CsClF4 (I4/mcm)
functional: ML-r2SCAN shifted to the HSE06 gap
long-wavelength birefringence: 0.162

MoTaAsBr6 (P1)
functional: ML-r2SCAN+U shifted to the HSE06 gap
long-wavelength birefringence: 0.27

tetragonal Li₂TiBr₂Cl₄ (I4/mmm, no. 139)
functional: ML-r2SCAN+rVV10 shifted to the HSE06 gap
long-wavelength birefringence: 0.081

monoclinic Rb₂MgPuS₄ (P2/m, no. 10)
functional: ML-r2SCAN shifted to the HSE06 gap
long-wavelength birefringence: 0.233